a-AgSbSe (atomic ratio Ag:Sb:Se = 11:44:45) by ML-r²SCAN (remark: a learned potential made the glass) -> static dielectric constant 29.7
a-Zn–Ti–In–O (25.3 at.% Zn, 11.1 at.% Ti, 6.4 at.% In and 57.2 at.% O) by ML-r²SCAN (remark: a learned potential made the glass) -> static dielectric constant 17.6
a-GaGeSe (atomic ratio Ga:Ge:Se = 20:29:51) by ML-r²SCAN (remark: a learned potential made the glass) -> static dielectric constant 17.2
amorphous La17Nb3Se80 by ML-r²SCAN (remark: a learned potential made the glass) -> static dielectric constant 16.4
a-GeSiSe (atomic ratio Ge:Si:Se = 49:20:31) by ML-r²SCAN (remark: a learned potential made the glass) -> static dielectric constant 16.5
a-Zr–La–Ba–Ge–O (18.7 at.% Zr, 12.1 at.% La, 4 at.% Ba, 1.8 at.% Ge and 63.3 at.% O) by ML-r²SCAN (remark: a learned potential made the glass) -> static dielectric constant 21.7
a-InSiTe (atomic ratio In:Si:Te = 10:22:68) by ML-r²SCAN (remark: a learned potential made the glass) -> static dielectric constant 14.2
amorphous La93Al7 oxide by ML-r²SCAN (remark: a learned potential made the glass) -> static dielectric constant 25.9
a-PbGaTe (atomic ratio Pb:Ga:Te = 54:8:38) by ML-r²SCAN (remark: a learned potential made the glass) -> static dielectric constant 31.8
a-Hf–Zr–Si–Al–O–N (27.2 at.% Hf, 6.2 at.% Zr, 3.1 at.% Si, 2.3 at.% Al, 30.6 at.% O and 30.6 at.% N) by ML-r²SCAN (remark: a learned potential made the glass) -> static dielectric constant 23.4
amorphous Si78W14Ni8 oxide by ML-r²SCAN (remark: a learned potential made the glass) -> static dielectric constant 4.71
a-Al–La–Ge–Y–O (20.4 at.% Al, 12.2 at.% La, 3.5 at.% Ge, 3.1 at.% Y and 60.7 at.% O) by ML-r²SCAN (remark: a learned potential made the glass) -> static dielectric constant 14.3
a-Zr–Al–Ta–Y–O (20.9 at.% Zr, 5.8 at.% Al, 4.1 at.% Ta, 3.4 at.% Y and 65.8 at.% O) by ML-r²SCAN (remark: a learned potential made the glass) -> static dielectric constant 20.5
amorphous La81Te19 oxide by ML-r²SCAN (remark: a learned potential made the glass) -> static dielectric constant 22.9
a-SiTeSe (atomic ratio Si:Te:Se = 32:26:42) by ML-r²SCAN (remark: a learned potential made the glass) -> static dielectric constant 7.27
a-GeAsSe (atomic ratio Ge:As:Se = 46:43:11) by ML-r²SCAN (remark: a learned potential made the glass) -> static dielectric constant 21.3